Rough figures, taken from calculations and perturbed at random

* GeO2 (space group P3121), Al migration by the interstitial mechanism, α-quartz, charge +3: approximate r2SCAN meta-GGA migration energy barrier along the [0 0 1] direction 0.51 eV
* Ga2O3 (space group C2/m), Ti migration by the interstitial mechanism, β-phase, charge +4: approximate HSE06 hybrid DFT migration energy barrier along the [0 0 1] direction 0.68 eV
* Ge (germanium), C diffusing interstitially, net charge 0, unpaired electrons: 2: approximate r2SCAN meta-GGA migration barrier in all three dimensions 0.65 eV
* HfO2 (space group P21/c), Sr migration by the vacancy mechanism, monoclinic, on Hf's site, paired with a vacancy of Hf, charge -6: approximate HSE06 hybrid DFT (remark: The guest and the vacancy have formal charges of one sign, so they may repel, and be kept together only by the definition) E_mig within the (1 0 0) plane 3.27 eV
* bixbyite indium(III) oxide (space group Ia3̄), vacancy-mediated F diffusion on the O sublattice, singly positive: approximate r2SCAN meta-GGA (remark: r2SCAN's barrier changed by -0.48 eV from the smaller supercell to the larger, so it may not be converged in the cell's size; The final single points moved r2SCAN's barrier by +0.17 eV, so it depends on the k-points, or on which electronic state a run finds; At the lowest form or the saddle a carrier is only weakly bound, and spreads over much of the supercell) migration barrier in all three dimensions 1.52 eV
* WS2 (space group P63/mmc), Mo migration by the interstitial mechanism, bulk 2H, charge +1, unpaired electrons: 5: approximate r2SCAN meta-GGA (remark: r2SCAN's barrier changed by -0.10 eV from the smaller supercell to the larger, so it may not be converged in the cell's size) E_mig within the (0 0 1) plane 0.73 eV
* Au (gold), O diffusing interstitially: approximate r2SCAN meta-GGA migration barrier in all three dimensions 0.61 eV
* orthorhombic disilicon dinitride oxide (space group Cmc2₁), H diffusing interstitially, singly negative: approximate HSE06 hybrid DFT migration energy barrier along the [0 1 0] direction 0.82 eV
* zircon-type ZrSiO₄ (space group I4₁/amd), vacancy-mediated F diffusion on the O sublattice, singly positive: approximate r2SCAN meta-GGA (remark: At the highest saddle the closed shell isn't the lowest electronic state) migration barrier in all three dimensions 3.69 eV
* monoclinic zirconium dioxide (space group P2₁/c), Ar diffusing interstitially, net charge 0: approximate r2SCAN meta-GGA E_mig within the (1 0 0) plane 1.74 eV
* ZnTe (zinc telluride), Cr diffusing interstitially, singly positive, unpaired electrons: 5: approximate HSE06 hybrid DFT migration barrier in all three dimensions 0.74 eV
* ordered zinc blende Si₀.₅Ge₀.₅ (space group F4̄3m), Al diffusing interstitially, singly positive: approximate r2SCAN meta-GGA (remark: At the highest saddle the closed shell isn't the lowest electronic state; If the spin changes on the way, to 2 unpaired electrons, the barrier in r2SCAN could be as low as 1.22 eV) migration barrier in all three dimensions 1.32 eV
* rhombohedral lithium tantalate (space group R3c), Br diffusing interstitially, singly negative: approximate HSE06 hybrid DFT (remark: In r2SCAN another form that isn't compact lies up to 0.5 eV below the one that the barrier counts from; The lowest form's or the saddle's largest moves, in the smaller cell and then in HSE06, add up to over 0.8 Å, so HSE06's value is less sure) migration barrier in all three dimensions 1.25 eV
* anatase titania (space group I4₁/amd), vacancy-mediated Si diffusion on the Ti sublattice, net charge -4: approximate HSE06 hybrid DFT migration energy barrier along the [1 0 0] direction 2.48 eV
* corundum aluminum oxide (space group R3̄c), Sb diffusing interstitially, net charge +5: approximate HSE06 hybrid DFT (remark: In r2SCAN a form with the displaced host atom further from the guest, or the host further rearranged, lies up to 0.7 eV below the lowest compact form) migration barrier in all three dimensions 4.53 eV
* zinc blende boron arsenide (space group F4̄3m), Cl diffusing interstitially, singly negative: approximate HSE06 hybrid DFT migration barrier in all three dimensions 1.56 eV